Surrogate-model predictions

With estimated HSE06, we obtain for an interstitial C atom with substitutional Ca on the Hf site as its nearest neighbour in monoclinic HfO2 (remark: shallow levels aren't counted) a transition level for -1/-2 relative to the VBM of 3.62 eV.
With ML-estimated HSE06, we obtain for the nearest-neighbour pair of interstitial Co and an interstitial Ni atom in 4H-SiC (P63mc) (remark: shallow levels aren't counted) a 0/-1 ionization level above the VBM of 2.83 eV.
With ML-HSE06, we obtain for Al on Zn's site next to N on O's site in B4 ZnO (remark: shallow levels aren't counted) a (+1/0) level measured from the valence band maximum of 0.57 eV.
Calculations on a complex of a C_O substitution and a F_i interstitial in cubic Y2O3 with surrogate HSE06 (remark: shallow levels aren't counted) yield a +3/+1 charge-state transition energy above the VBM of 2.97 eV.
With ML-predicted HSE06, we obtain for a complex of an interstitial Be atom and the Ga_i defect at nearest-neighbour separation in wurtzite GaN (remark: shallow levels aren't counted) a ε(+5/+3) − E_V of 1.27 eV.
With ML-HSE06, we obtain for Li replacing a W atom next to an extra, interstitial H atom in 2H-WSe2 (P63/mmc) (remark: shallow levels aren't counted) a (-1/-2) level measured from the valence band maximum of 0.7 eV.
Calculations on the nearest-neighbour configuration of the Ni_i defect and Be on the Ga sublattice in monoclinic Ga2O3 with estimated HSE06 (remark: shallow levels aren't counted) yield an energy of the +1/0 transition above the valence band top of 3.16 eV.
With ML-estimated HSE06, we obtain for the nearest-neighbour configuration of one Ni atom in an interstitial position and the Ge_C substitutional defect in diamond (C) (remark: shallow levels aren't counted) a 0/-1 thermodynamic level (from VBM) of 4.25 eV.
With ML-estimated HSE06, we obtain for a complex of a Se atom occupying an O site and a F interstitial in alpha-quartz SiO2 (remark: shallow levels aren't counted) an energy of the 0/-1 transition above the valence band top of 3.44 eV.
With surrogate HSE06, we obtain for the As_Al-C_O complex in α-Al2O3 (remark: shallow levels aren't counted) a +5/+4 level relative to the VBM of 0.88 eV.
Calculations on the K_La substitutional defect directly beside substitutional Sr on the La site in hexagonal La2O3 (P-3m1) with ML-HSE06 (remark: shallow levels aren't counted) yield a transition level above valence band (-1/-3) of 1.37 eV.
Calculations on the F_As-Mg_Ga pair in zinc-blende GaAs with surrogate HSE06 (remark: shallow levels aren't counted) yield a ε(0/-1) − E_V of 0.96 eV.
With ML-HSE06, we obtain for the 1NN complex of the Cl-on-S substitution with Sr at a site normally held by W in bulk 2H-WS2 (remark: shallow levels aren't counted) a ε(+1/0) referenced to the valence band edge of 0.06 eV.
Calculations on La on B's site next to a vacancy of N in h-BN with ML-predicted HSE06 (remark: shallow levels aren't counted) yield a +2/+1 level, VBM-referenced of 0.35 eV.
Calculations on a complex of Co substituting for Ge and a Pt_Ge substitution in diamond-cubic Ge (Fd-3m) with surrogate HSE06 (remark: shallow levels aren't counted) yield a transition level above valence band (0/-1) of 0.32 eV.
Calculations on interstitial Cr next to interstitial N in ceria (CeO2) (Fm-3m) with estimated HSE06 (remark: shallow levels aren't counted) yield a transition level above valence band (+7/+6) of 0.64 eV.
With ML-predicted HSE06, we obtain for one F atom in an interstitial position directly beside an extra Ni atom between lattice sites in SiGe, ordered as zinc blende (the real alloy is random) (remark: shallow levels aren't counted) a thermodynamic 0/-1 level above the valence band of 0.42 eV.
With ML-estimated HSE06, we obtain for Ag on In's site next to interstitial Na in zinc-blende InP (remark: shallow levels aren't counted) a transition level above valence band (0/-1) of 0.22 eV.
With ML-HSE06, we obtain for Li substituting for Si next to an extra, interstitial Co atom in sinoite (Si2N2O) (remark: shallow levels aren't counted) a transition level above valence band (+1/0) of 1.23 eV.
With ML-HSE06, we obtain for Fe on Al's site next to Ti on Al's site in wurtzite AlN (remark: shallow levels aren't counted) a 0/-1 thermodynamic level (from VBM) of 4.06 eV.
With ML-predicted HSE06, we obtain for a single Cl atom replacing S immediately neighbouring the Sn-on-Mo substitution in bulk 2H-MoS2 (remark: shallow levels aren't counted) a transition level above valence band (0/-1) of 0.16 eV.
Calculations on substitutional S on the O sublattice beside B on the Zn site in InGaZnO4 (P2/m) (an ordered alloy) with ML-HSE06 (remark: shallow levels aren't counted) yield a +3/+1 thermodynamic level (from VBM) of 0.9 eV.
With ML-HSE06, we obtain for N substituting for Si as a nearest neighbour of the Ag-on-Si substitution in diamond cubic Si (remark: shallow levels aren't counted) a position of the 0/-1 level above the VBM of 0.68 eV.
Calculations on a C atom occupying an In site next to W in place of one In atom in bixbyite In2O3 (Ia-3) with ML-predicted HSE06 (remark: shallow levels aren't counted) yield a thermodynamic +4/+3 level above the valence band of 2.25 eV.
Calculations on the Na_Ca-Li_i pair in fluorite CaF2 with ML-estimated HSE06 (remark: shallow levels aren't counted) yield a transition level above valence band (+1/0) of 0.71 eV.
With ML-HSE06, we obtain for one In atom in place of a host Hf atom immediately neighbouring the La-on-Hf substitution in hafnon (HfSiO4) (remark: shallow levels aren't counted) a ε(-1/-2) − E_V of 0.97 eV.
Calculations on Fe on Zr's site next to I on O's site in Hf0.5Zr0.5O2 in hafnia's polar orthorhombic form, with Hf and Zr in alternate (001) planes with ML-estimated HSE06 (remark: shallow levels aren't counted) yield a ε(-1/-3) referenced to the valence band edge of 5.01 eV.
Calculations on a Sc_Mg substitution next to a Co_i interstitial in B1 MgO with estimated HSE06 (remark: shallow levels aren't counted) yield a thermodynamic +1/0 level above the valence band of 5.38 eV.
With ML-estimated HSE06, we obtain for the Ga-on-Zn substitution immediately neighbouring the Ga-on-Zn substitution in zinc-blende ZnSe (remark: shallow levels aren't counted) a +2/0 level relative to the VBM of 2 eV.
With surrogate HSE06, we obtain for Hf replacing a Cu atom paired with substitutional Na on the Cu sublattice in Cu2O (Pn-3m) (remark: shallow levels aren't counted) a thermodynamic charge transition level (0/-1) from the valence band of 2.01 eV.
Calculations on the nearest-neighbour configuration of Se substituting for O and a single Ti atom replacing Si in zircon, ZrSiO4 with ML-HSE06 (remark: shallow levels aren't counted) yield a +4/+3 level, VBM-referenced of 0.48 eV.
Calculations on Ca on the Ti sublattice directly beside the C_O substitutional defect in anatase TiO2 with ML-estimated HSE06 (remark: shallow levels aren't counted) yield a thermodynamic 0/-1 level above the valence band of 3.38 eV.